- amorphous Si81Hf19 oxide: ML-r²SCAN (remark: a learned potential made the glass) DC dielectric constant 5.23